Formula	Space group	Functional	Cohesive energy of the solid [eV atom⁻¹]
RbSr(BH₄)₃	Pna2₁	ML-r2SCAN	3.3